The following values are all machine-learning estimates of the named functional's results, rather than calculations or measurements. Some random noise has been added.

Modelling the nearest-neighbour pair of one Na atom in an interstitial position and one N atom in an interstitial position in Ge (Fd-3m) (remark: all defects neutral) with estimated HSE06, one finds that the pair binding energy is 1.4 eV.
The estimated r2SCAN number for the relaxed interfacial work of separation of a layer of Ir(001) on a substrate of fluorite-type CaF2(111) with Mg at a coverage of 0.33 ML sandwiched between them (remark: not checked against measurements) is 0.9 J/m².
The interfacial segregation energy obtained with estimated r2SCAN for a substitutional Sn atom at the junction of Sn (white tin) and Ge(111) (remark: an idealized interface) is about -0.2 eV.
For the Ge_Si substitutional defect located at the Si(001)/NbGe2 (CrSi2 type) boundary (remark: an idealized interface), the interfacial dopant segregation energy expected from estimated r2SCAN is 0.0 eV.
Note that the estimated HSE06 binding energy (neutral pair relative to its separate neutral parts, positive if bound) for the first-neighbour pair formed by interstitial Zr and the Pd_i defect in SiGe, ordered as zinc blende (the real alloy is random) is about 1.1 eV.
The estimated r2SCAN functional places the segregation energy per dopant atom for the Na interstitial at an interface site in the VPt2/Si(110) stack (remark: an idealized interface) at about -2.0 eV.
With estimated r2SCAN, the segregation energy (final minus initial energy as the dopant leaves the semiconductor interior for the best interface site) for Pd at an interstitial site at the Hf5Ge3 (Mn5Si3 type)/Si(110) interface (remark: an idealized interface) is about -2.31 eV.
[estimated HSE06] The complex binding energy (sum of the two neutral formation energies minus that of the neutral pair) for a defect pair in SiGe with the H_Si substitutional defect next to a single Zr interstitial is 2.86 eV.
If estimated HSE06 is used for Ba occupying one B site and the F_N substitutional defect in adjacent positions in the cubic BN lattice, the resulting pair stabilization energy (energy saved by combining two neutral defects into a neutral complex) is 5.9 eV.
In estimated HSE06, the binding energy (separated minus paired, all defects neutral) associated with the Br-on-O substitution and one Co atom in an interstitial position on neighbouring sites in ZnO is about -0.40 eV.
In this work, the interface segregation energy (lowest-energy interface site minus semiconductor bulk site) for Fe at an interstitial site at the interface between TaNi3 and Si(001) (remark: an idealized interface) at the estimated r2SCAN level is about -2.23 eV.
This section concerns interstitial N where Ti2Pd meets SiGe(001) (remark: an idealized interface), whose segregation energy in estimated r2SCAN is about -2.4 eV.
Within the estimated HSE06 approximation, the defect-pair binding energy (all species neutral, positive for attraction) for one Ga atom in place of a host B atom adjacent to the Br_N substitutional defect in bulk hexagonal BN takes the value 4.6 eV.
Here the pairwise binding energy for an adsorbed Cl atom with N occupying one Se site as its nearest neighbour in monolayer MoSe2 (remark: all defects neutral) is given by estimated HSE06 as 1.39 eV.
Within the estimated r2SCAN approximation, the bulk-to-interface segregation energy for an interface between W and Si(001) containing the C_i defect (remark: an idealized interface) takes the value -3.6 eV.
